# ML estimates (not simulated directly)

Calculations on the (0001) face of MgO (space group R3̄m, No. 166) (from the bulk band edges) with ML-HSE06 yield an ionization potential (IP) of 6.64 eV.